SrMg₇Au₅ in Imm2 | ML-r²SCAN | plasma energy ħω_p 4.54 eV
tetragonal SnO₂(110)/trigonal TiS₂(0001) junction | ML-r2SCAN+rVV10 with HSE06 band edges | valence band step from TiS₂ to SnO₂ -2.68 eV
26.2B₂O₃–22.1Y₂O₃–36.1SiO₂–15.6Al₂O₃ glass (mol%) | ML-r²SCAN (remark: a learned potential made the glass) | zero-frequency dielectric constant 8.4
NiPSe₃ in R3̄ | ML-G0W0 with spin-orbit coupling | predicted VBM–CBM gap 2.01 eV
junction between InAs₁₋ₓPₓ (x = 0.5) and AlAs, (001) orientation, at the in-plane lattice constant of Al₀.₆₂₅Ga₀.₃₇₅As | ML-HSE06 + SOC (remark: this method failed a lab check) | conduction band step from InAs₀.₅P₀.₅ to AlAs 0.54 eV
Ag₃Te₂ (011̄2) surface in R32 | ML-r²SCAN | OOH adsorption energy using the regularized-restored SCAN (r²SCAN) functional 4.38 eV
CeHo₃GaSe₃S in I4/mcm, V_Ho migration, path: the easiest | ML-r2SCAN+rVV10 on a learned potential's paths | activation energy for migration 2.10 eV
Cd₃TeSe₂ (116) surface in I4̄m2 | ML-r2SCAN+rVV10 | E_vac − E_VBM 5.77 eV
Ba₃GeNb₃₂O₅₆ in Pm | ML-r²SCAN | predicted VBM–CBM gap 0.24 eV
bilayer Bi4S3Se3 | ML-r2SCAN+rVV10 (remark: this method failed a lab check) | separation energy per unit area 0.286 J m⁻²
Ti₃C₂Cl₂/1L-SnS₂ junction | ML-r2SCAN+rVV10 | unrelaxed work of separation W_sep 0.23 J m⁻²
amorphous Sc45Si35Th20 oxide | an ML model of a learned potential | ρ_mass 3.92 g/cm^3